In place of calculations or measurements, all entries below give a machine-learned model's estimate of what the named method would yield. Some random noise has been added.

Using ML-predicted r2SCAN, we find that the segregation energy (best interface site versus semiconductor bulk, negative values favour pile-up) for Ni3Si on Ge (110) with interstitial Co at the interface (remark: an idealized interface) is -1.6 eV.
ML-predicted r2SCAN puts the segregation energy per dopant atom for Se at a site normally held by Si at the interface of Pt2Sn3 (relaxed from COD 1522860) on Si (100) (remark: an idealized interface) at about -1.9 eV.
ML-predicted r2SCAN puts the segregation energy for interstitial Cr at the PdCu3 (relaxed from COD 5910109)/Si (111) interface (remark: an idealized interface) at -1.6 eV.
ML-predicted r2SCAN predicts the interface segregation energy (lowest-energy interface site minus semiconductor bulk site) for the In_Ge substitutional defect at the interface between HfO2 and Ge (100) (remark: an idealized interface; a learned potential made the glass) to be -0.4 eV.
With the ML-predicted r2SCAN functional, the best-site segregation energy for the Se_Si substitutional defect at the interface of Cd on Si (111) (remark: an idealized interface) works out to -2.35 eV.
Applied to the ScRh/Si (100) interface with substitutional Be on the Si site (remark: an idealized interface), ML-predicted r2SCAN gives the segregation energy per atom (most stable interface position minus a position inside the semiconductor) as about -1.95 eV.
